Machine-learning estimates for known or invented materials (not simulated directly).

When Y3Ir2Cu (P-3m1) is calculated with ML-r2SCAN, the shear wave velocity is 2.1 km/s. When Mn4BeAlV4Ge (R3m) is calculated with ML-r2SCAN, the shear wave velocity is 3.5 km/s. When Ti5Fe2AlC5 (P4/mmm) is calculated with ML-r2SCAN, the shear wave velocity is 5.4 km/s. We ran ML-r2SCAN on RhAl6Ge2 (P1) and found that its shear wave velocity is 3.4 km/s. When CaAg2Al3 (P6/mmm) is calculated with ML-r2SCAN, the shear wave velocity is 3.3 km/s. We ran ML-r2SCAN on Sc2Rh3Cu (R-3m) and found that its shear wave velocity is 2.6 km/s. We ran ML-r2SCAN+rVV10 on POF3 (P1) and found that its shear wave velocity is 1.7 km/s. We ran ML-r2SCAN+rVV10 on H18C8N3ClO4 (C2/m) and found that its shear wave velocity is 2.0 km/s. When HfRuRhSn (F-43m) is calculated with ML-r2SCAN, the shear wave velocity is 2.3 km/s. We ran ML-r2SCAN on TiTaB2 (R-3m) and found that its shear wave velocity is 4.6 km/s. We ran ML-r2SCAN on CaGa2 (P6222) and found that its shear wave velocity is 3.0 km/s. When Nb9V3S8 (P21/c) is calculated with ML-r2SCAN, the shear wave velocity is 3.3 km/s. When VAu9Cd2 (P4/mmm) is calculated with ML-r2SCAN, the shear wave velocity is 1.2 km/s. We ran ML-r2SCAN+rVV10 on SAlBi2 (R3m) and found that its shear wave velocity is 1.3 km/s. We ran ML-r2SCAN on K4ThSi3Sn2O12 (R-3m) and found that its shear wave velocity is 3.0 km/s. When Mg2ZrNi2Pd2Sb4 (Pm) is calculated with ML-r2SCAN, the shear wave velocity is 2.1 km/s. When TiFe3C (Pm-3m) is calculated with ML-r2SCAN, the shear wave velocity is 3.9 km/s. We ran ML-r2SCAN on Li2Hf2ZrNi2Bi2Pd2 (P4/mmm) and found that its shear wave velocity is 2.2 km/s. When Ti5Rh (Cmmm) is calculated with ML-r2SCAN, the shear wave velocity is 3.0 km/s. When Ba7Al24Tl8Bi (C2/m) is calculated with ML-r2SCAN, the shear wave velocity is 2.2 km/s. When CaNi5Al7 (P-3m1) is calculated with ML-r2SCAN, the shear wave velocity is 3.9 km/s. When ScZrPd2 (Pc) is calculated with ML-r2SCAN, the shear wave velocity is 2.0 km/s. When YCdPd (P-62m) is calculated with ML-r2SCAN, the shear wave velocity is 1.8 km/s. We ran ML-r2SCAN+rVV10 on K3AgSe2 (R-3c) and found that its shear wave velocity is 1.6 km/s. When YPd2Zn4 (P42/mnm) is calculated with ML-r2SCAN, the shear wave velocity is 1.8 km/s. We ran ML-r2SCAN on La2HfZn3Ga4 (P21/m) and found that its shear wave velocity is 2.5 km/s. When CaOs3Rh3As4 (P-6m2) is calculated with ML-r2SCAN, the shear wave velocity is 2.7 km/s. We ran ML-r2SCAN on Ir3Ga (C2/m) and found that its shear wave velocity is 2.6 km/s. When Zr8Co2C (C2/m) is calculated with ML-r2SCAN, the shear wave velocity is 2.7 km/s. We ran ML-r2SCAN on Zr4ZnGa10Rh2 (Pmmn) and found that its shear wave velocity is 3.0 km/s. When La5Te5S (C2/m) is calculated with ML-r2SCAN+rVV10, the shear wave velocity is 2.1 km/s. When GeCuP2 (P4/nmm) is calculated with ML-r2SCAN, the shear wave velocity is 2.6 km/s.